Values estimated by a neural network for real and hypothetical materials (not simulated directly)

Crystal & Space group & Case & Functional & Remark & Result \\
\hline
Si2O3(SeO3) & C2/m & - & ML-r2SCAN+rVV10 & - & E$_f$ -2.20 eV per atom \\
NiTc$_2$(107) slab & #139 & - & ML-r2SCAN+rVV10 & - & surface energy per unit area 3.20 J/m^2 \\
LiInP$_2$Se$_6$ bilayer & - & - & ML-r2SCAN+rVV10 & this method failed a lab check & reversible work of separation per unit interface area 0.246 J/m^2 \\
ErPt$_3$ contact to SiGe (110) & - & - & ML-r2SCAN with HSE06 band edges & this method failed a lab check; 4f levels left out & Φ$_{Bn}$ 0.80 eV \\
CaPd2Ga2 & I4/mmm & - & ML-DFT (r2SCAN) & without LO-TO splitting & ω$_{max}$(Γ) 216 1/cm \\
amorphous HfO$_2$ covered by crystalline Pd, with 4.5 interfacial O atoms per nm² & - & - & ML-DFT (r2SCAN) & a learned potential made the glass; this method failed a lab check & gate electrode EWF 6.06 eV \\
NiCu$_2$Te$_2$ & #121 & - & ML-DFT (r2SCAN) & - & E$_f$ -0.05 eV per atom \\
amorphous SiO$_2$/HfO$_2$ stack with an oxide layer whose cations are 50% germanium and 50% rubidium at a combined areal density of 3.6×10¹⁴ cm⁻² & - & - & ML-DFT (r2SCAN) & a learned potential made the glass; this method failed a lab check; the HfO2 is largely crystalline & threshold voltage shift -1.088 V \\
film of Bi (0001) on Li$_3$PO$_4$ (110) (lithiophosphate structure) & - & - & ML-r2SCAN+rVV10 & this method failed a lab check & interfacial cleavage energy 0.21 J/m^2 \\
PdGeSe$_3$ & #12 & germanium on the palladium site & ML-r2SCAN+rVV10 with HSE06 band edges & further charges may be stable & (0/+) defect level above the top of the valence band 0.48 eV \\
1L GeS/Al (110) & - & - & ML-r2SCAN+rVV10 with HSE06 band edges & this method failed a lab check & Φ$_{Bn}$ 0.88 eV \\
amorphous Sc$_{0.61}$Mg$_{0.35}$Sr$_{0.04}$O$_{1.305}$ & - & - & ML-hybrid DFT (HSE06) & a learned potential made the glass & predicted gap with tail states 4.88 eV \\
Al$_3$ZnCd$_8$Re$_4$Te$_{16}$ & #6 & - & ML-DFT (r2SCAN) & - & incompressibility 45.6 GPa \\
UIn$_3$Te$_2$(110) surface & I4/mmm & - & an ML model of the study of adsorption in HSE06+D4 (starting from r2SCAN+rVV10's structures) & - & energy of adsorption of oxygen from D4-corrected HSE06 -0.99 eV \\
amorphous Nb$_{0.76}$Ge$_{0.24}$O$_{2.38}$ & - & - & ML-r2SCAN+rVV10 & a learned potential made the glass & gravimetric density 4.02 g cm⁻³ \\
amorphous Ge$_{52}$Sr$_{17}$Te$_{31}$ & - & - & ML-r2SCAN with HSE06's shift & a learned potential made the glass; this method failed a lab check & predicted optical band gap (Tauc) 0.73 eV \\
AuRb$_3$Te$_2$ & #167 & - & ML-r2SCAN+rVV10 & - & E$_f$ -0.97 eV per atom \\
N in Au at 500 K & - & - & ML-DFT (r2SCAN) & - & free energy of grain boundary segregation -0.35 eV \\
cesium tetrafluoroaluminate (CsAlF$_4$) & #127 & - & ML-hybrid DFT (HSE06) & - & predicted energy band gap 9.32 eV \\
Hf$_2$Ga contact to AlGaAs$_2$ (001) & - & - & ML-DFT (r2SCAN) & - & interfacial energy 0.29 J/m^2 \\
calcium borohydride (Ca(BH$_4$)$_2$) & #118 & - & ML-DFT (r2SCAN) & - & incompressibility 22.9 GPa \\
SbAsO$_5$ & #41 & tin dopant on an oxygen site & ML-DD-RSH-CAM & further charges may be stable & (0/+) defect level above the top of the valence band 4.52 eV \\
Ti$_3$Pd$_5$ contact to Si (100) & - & - & ML-r2SCAN with HSE06 band edges & this method failed a lab check & Φ$_{Bn}$ 0.51 eV \\
ZnHgP$_2$O$_7$ & #5 & - & ML-hybrid DFT (HSE06) & - & predicted energy band gap 3.92 eV \\
Sr$_5$GeO$_6$ & #12 & - & ML-r2SCAN+rVV10 & - & incompressibility 97 GPa \\
Mn & Fddd & - & ML-DFT (r2SCAN) & - & Drude plasma energy ħΩ_p 2.79 eV \\
BeNi$_4$Mn$_2$Ba$_2$SiAs$_4$ & #139 & - & ML-DFT (r2SCAN) & - & incompressibility 72 GPa \\
Cr$_9$Ti$_6$N$_8$(100) slab & #19 & - & ML-RPBE & - & DFT (RPBE) adsorption energy for N* -1.74 eV \\
Ba$_3$PbCu$_2$O$_7$ & #82 & - & ML-r2SCAN+U & - & incompressibility 98 GPa \\
largely disordered ScV on amorphous HfO2 & - & - & ML-DFT (r2SCAN) & a learned potential made the glass & work of adhesion W$_{ad}$ for rigid separation 4.41 J/m^2 \\
ZnTiTe3 & P1 & - & ML-r2SCAN+U and HSE06 & - & static dielectric constant κ 21.5 \\
AlCo$_4$Fe$_2$Si & #123 & - & ML-DFT (r2SCAN) & - & Drude plasma energy ħΩ_p 5.49 eV \\